Machine-learning estimates, not calculations

estimated r2SCAN+rVV10 predicts that Pt(001)/MoN-terminated MoN(11−20) (δ-MoN type) (remark: this method has passed no lab check, and failed one on pairs that react) has a reversible work per unit area to separate the interface into two free surfaces of 4.18 J m-2.

estimated r2SCAN+rVV10 predicts that V3B2(201) on a MnSb(10-10) substrate has a work per unit area to separate the interface into two free surfaces of 3.05 J m-2.